A fitted model's guesses for known or invented materials (not calculations).

Pm$\bar{3}$m SrTiO$_{3}$(100) covered by Fm$\bar{3}$m NaBr(110) by ML-r²SCAN+rVV10 with HSE06 band edges → valence offset (film less substrate) 0.63 eV
P3121 BaZnO2(10-10) on Fd-3m Ge(110), fit 2 by ML-r²SCAN+rVV10 with HSE06 band edges → valence offset (film less substrate) -2.78 eV
Fm$\bar{3}$m MgO(100) covered by F$\bar{4}$3m AlAs(100) by ML-r²SCAN+rVV10 with HSE06 band edges → valence offset (film less substrate) 3.29 eV
P213 FeSi(110) on C2 BaTi2O5(10-1) by ML-r²SCAN+rVV10 with HSE06 band edges → valence offset (film less substrate) 2.48 eV
Fm-3m NaBr(100) on I41/a BaMoO4(001) by ML-r²SCAN+rVV10 with HSE06 band edges → valence offset (film less substrate) 1.21 eV
I$\bar{4}$ ZnIn$_{2}$Te$_{4}$(001) covered by Fm$\bar{3}$m Xe(100), lattice match 2 by ML-r²SCAN+rVV10 with HSE06 band edges → valence offset (film less substrate) -3.07 eV
C2/m In2Si2O7(110) on R-3m B6As(01-12) by ML-r²SCAN+rVV10 with HSE06 band edges → valence offset (film less substrate) -2.79 eV
F$\bar{4}$3m ZnS(110) covered by I$\bar{4}$2d SiO$_{2}$(100) by ML-r²SCAN+rVV10 with HSE06 band edges → valence offset (film less substrate) -2.60 eV
P2$_{1}$3 RuSi(110) covered by P2$_{1}$/m TiS$_{3}$(10$\bar{1}$) by ML-r²SCAN+rVV10 with HSE06 band edges → valence offset (film less substrate) -0.24 eV
F$\bar{4}$3m GaAs(110) covered by C2/c Ba$_{2}$ZnO$_{3}$(001) by ML-r²SCAN+rVV10 with HSE06 band edges → valence offset (film less substrate) -2.33 eV
R3m InSe(0001) on Pm-3m RbCaF3(100) by ML-r²SCAN+rVV10 with HSE06 band edges → valence offset (film less substrate) 2.85 eV
Fm$\bar{3}$m CsF(110) covered by Cmcm CaSO$_{4}$(001), lattice match 4 by ML-r²SCAN+rVV10 with HSE06 band edges → valence offset (film less substrate) -0.22 eV
P4/nmm AcOBr(001) on Fm-3m GeTe(111) by ML-r²SCAN+rVV10 with HSE06 band edges → valence offset (film less substrate) -3.26 eV
P4/nmm NdSF(001) covered by I$\bar{4}$2d CuInS$_{2}$(110) by ML-r²SCAN+rVV10 with HSE06 band edges (remark: 4f levels left out) → valence offset (film less substrate) 1.38 eV
Fm$\bar{3}$m PbS(100) covered by Fm$\bar{3}$m CdO(100) by ML-r²SCAN+rVV10 with HSE06 band edges → valence offset (film less substrate) -1.48 eV
I4$_{1}$/amd TaBO$_{4}$(100) covered by Fm$\bar{3}$m SrSe(100), lattice match 2 by ML-r²SCAN+rVV10 with HSE06 band edges → valence offset (film less substrate) 3.40 eV
F$\bar{4}$3m InP(100) covered by P$\bar{3}$m1 MgO$_{2}$H$_{2}$(0001) by ML-r²SCAN+rVV10 with HSE06 band edges → valence offset (film less substrate) -2.89 eV
Fm-3m NaCl(110) on F-43m ZnTe(110) by ML-r²SCAN+rVV10 with HSE06 band edges → valence offset (film less substrate) -3.57 eV
P$\bar{4}$m2 AlInP$_{2}$(100) [zincblende (110)] covered by Fm$\bar{3}$m NaF(100), lattice match 3 by ML-r²SCAN+rVV10 with HSE06 band edges → valence offset (film less substrate) -4.99 eV
P6$_{3}$/m Si$_{3}$N$_{4}$(10$\bar{1}$0) covered by Pnma BaBr$_{2}$(101) by ML-r²SCAN+rVV10 with HSE06 band edges → valence offset (film less substrate) -0.71 eV
P2$_{1}$/c LaVO$_{4}$(001) covered by I$\bar{4}$ InPS$_{4}$(100) by ML-r²SCAN+rVV10 with HSE06 band edges → valence offset (film less substrate) 1.51 eV
R3m InGaZnO4(11-20) on F-43m TiCoSb(110) by ML-r²SCAN+rVV10 with HSE06 band edges → valence offset (film less substrate) -2.39 eV
Cmce KO(111) covered by Fd$\bar{3}$m C(100) by ML-r²SCAN+rVV10 with HSE06 band edges → valence offset (film less substrate) -1.11 eV
P$\bar{4}$m2 AlInP$_{2}$(001) [zincblende (100)] covered by Ibam Ba$_{2}$ZnAs$_{2}$(010), lattice match 4 by ML-r²SCAN+rVV10 with HSE06 band edges → valence offset (film less substrate) 0.49 eV